Compound & Space group & Method & Result \\
\hline
orthorhombic Hf3In2Pd9Sc2 & Pmmm & ML-r2SCAN & bare plasma frequency ω_pl 3.88 eV \\
orthorhombic Al2BaN2O3Si & P212121 & ML-r2SCAN & low-frequency dielectric constant 11.8 \\